At the ML-DFT-HSE06 level, NbRuSeO₆ (space group #10) shows a predicted band gap Eg of 1.47 eV. At the ML-DFT-HSE06 level, BiTeF₉ (space group #157) shows a predicted band gap Eg of 5.44 eV. At the ML-DFT-HSE06 level, Be₂Mg₄C₃N₈ (space group #4) shows a predicted band gap Eg of 4.50 eV. At the ML-DFT-HSE06 level, Ga₁₆Li₁₅KSe₂₄S₈ (space group #1) shows a predicted band gap Eg of 3.13 eV. At the ML-DD-r2SCANH with spin-orbit coupling level, Ag₃Be₄YB₂Te₈S₂ (space group #143) shows a predicted band gap Eg of 1.89 eV. According to ML-DFT-HSE06, RuIrGaGd₂O₈ (space group #4) has a predicted band gap Eg of 1.99 eV. At the ML-DFT-HSE06 level, Ti₃Sc₄PuNa₈Se₁₆ (space group #10) shows a predicted band gap Eg of 1.08 eV. At the ML-DFT-HSE06 level, Cu₃Ga₂Cr₂₀Mg₃Te₄₀ (space group #25) shows a predicted band gap Eg of 0.00 eV. At the ML-DFT-HSE06 level, TaFeAgLaO₆ (space group #216) shows a predicted band gap Eg of 3.09 eV. According to ML-DFT-HSE06, Nb₂BiS₄ (space group #5) has a predicted band gap Eg of 0.00 eV. According to ML-DD-r2SCANH with spin-orbit coupling, Sr₅SiPdSe₃ (space group #122) has a predicted band gap Eg of 1.30 eV. According to ML-DFT-HSE06, In₂LiSbSe₂ (space group #119) has a predicted band gap Eg of 0.88 eV. At the ML-DFT-HSE06 level, CoGaC₄N₄ (space group #147) shows a predicted band gap Eg of 4.86 eV. At the ML-DFT-HSE06 level, ZnZrN₂ (space group #156) shows a predicted band gap Eg of 3.13 eV. According to ML-DD-RSH-CAM with spin-orbit coupling, AuB26N27 (space group Cm) has a predicted band gap Eg of 2.97 eV. At the ML-DFT-HSE06 level, W₁₂CrAl₇O₄₈ (space group #1) shows a predicted band gap Eg of 4.82 eV. At the ML-DFT-HSE06 level, K6BiAsO8 (space group P2) shows a predicted band gap Eg of 3.07 eV. According to ML-DFT-HSE06, Fr3Co2Cl8 (space group R-3m) has a predicted band gap Eg of 0.00 eV. At the ML-DD-RSH-CAM with spin-orbit coupling level, Bi₃SbS₆ (space group #36) shows a predicted band gap Eg of 1.32 eV. At the ML-DFT-HSE06 level, Zr₄K₂O₉ (space group #165) shows a predicted band gap Eg of 5.84 eV. At the ML-G0W0 with spin-orbit coupling level, Zn₂GeSiP₄ (space group #82) shows a predicted band gap Eg of 1.96 eV. At the ML-DFT-HSE06 level, Bi₂MgBa₂ (space group #72) shows a predicted band gap Eg of 0.91 eV. At the ML-DD-RSH-CAM with spin-orbit coupling level, CeBa₆O₈ (space group #2) shows a predicted band gap Eg of 5.31 eV. According to ML-DFT-HSE06, RuCoZrGe (space group #216) has a predicted band gap Eg of 0.00 eV. According to ML-HSE06+D3, GeS (space group #62) has a predicted band gap Eg of 1.62 eV. At the ML-DFT-HSE06 level, Li2Sm4Ti4Si2Se3O16 (space group P-1) (remark: 4f levels left out) shows a predicted band gap Eg of 2.04 eV. At the ML-DFT-HSE06 level, Cu₃Ag₄F₁₀ (space group #71) shows a predicted band gap Eg of 3.04 eV. According to ML-DD-RSH-CAM with spin-orbit coupling, Rb₂GeTeSe₂ (space group #12) has a predicted band gap Eg of 2.90 eV. According to ML-DFT-HSE06, ZnZr₄P (space group #124) has a predicted band gap Eg of 0.00 eV. According to ML-HSEsol, Th₇Zn₈Mg₈Ge₉AsN₃₁ (space group #1) has a predicted band gap Eg of 2.37 eV. According to ML-DFT-HSE06, C₆H₄B₂Cl₆N₂S (space group #15) has a predicted band gap Eg of 3.32 eV. According to ML-DFT-HSE06, InCo₂Nb₂Sb (space group #75) has a predicted band gap Eg of 1.04 eV.